A fitted model's guesses for known or invented materials (not first-principles results).

Formula  Symmetry  Functional  Result
Sc-Rh-Sn compound Sc3Rh7Sn4  C2/m  ML-r2SCAN+rVV10  bulk modulus K 157 GPa
RbAuSnS3 (rubidium gold tin sulfide)  C2/m  ML-HSE  estimated band gap Eg 2.32 eV